Crystal	Symmetry	Case	Functional	Remark	Result
RbCa(SeO3)F	P-6m2, hexagonal	-	ML-r2SCAN	-	static k value 7
RbBi3O4Br2	Amm2, orthorhombic	Bi-site Pb	ML-r2SCAN with HSE06 band edges	further charges may be stable	(0/1-) level relative to the valence band maximum 0.9 eV
amorphous magnesium-tellurium-selenium-sulfur (33 at.% Mg, 18 at.% Te, 15 at.% Se and 34 at.% S)	-	-	ML-r2SCAN with HSE06's shift	a learned potential made the glass; this method failed a lab check	predicted optical band gap E_g from the Tauc plot 1.8 eV
P4/nmm ZrS(001) deposited on Pmn2_1 Ag3AsS4(010)	-	-	ML-r2SCAN+rVV10	this method failed a lab check	interface separation energy 0.8 J/m^2
ZnAl2SiN4	I-42m, tetragonal	Al and Si on each other's sites, charge: 0	ML-r2SCAN	-	defect formation energy E_form of a closely spaced antisite pair 0.8 eV
In0.4375Ga0.5625As0.625P0.375/MgS interface (substrate: GaAs(001))	-	-	ML-HSE06 with spin–orbit coupling	this method failed a lab check	barrier height for electrons going from the first layer to the second layer 0.7 eV
1L-GaTe/Mg(0001) interface	-	-	ML-r2SCAN+rVV10 with HSE06 band edges	this method failed a lab check	electron injection barrier 0.4 eV
amorphous Si43Ta38Y19 oxide	-	-	ML-r2SCAN	a learned potential made the glass	formation energy -3.1 eV atom⁻¹
amorphous germanium-selenium-sulfur (67 at.% Ge, 27 at.% Se and 6 at.% S)	-	-	ML-r2SCAN	a learned potential made the glass	static dielectric constant ε_0 22
Cu3Ag2N5O5F20	Cmc21	-	ML-r2SCAN+U+rVV10	-	formation energy per atom -1.2 eV atom⁻¹
Mg2AlCr3O8	P4_32_12, tetragonal	-	ML-r2SCAN+U	-	shear modulus of elasticity 89 GPa
I4/mmm Ca4P2O(001)/Pnma PrScO3(100) junction	-	-	ML-r2SCAN+rVV10 with HSE06 band edges	4f levels left out	barrier height for holes going from the film to the substrate 3.0 eV